Machine-learning estimates, not calculations

perovskite Ti3AlC(110)/tetragonal AuI(001) by ML-predicted r²SCAN+rVV10 (remark: this method failed a lab check: work of separation) -> work of separation W_sep 1.79 J/m²
Ca(111) coating on W-ended W2B(001) (CuAl2 structure) by ML-predicted r²SCAN+rVV10 (remark: this method has passed no lab check, and failed one on pairs that react) -> work of separation W_sep 2.44 J/m²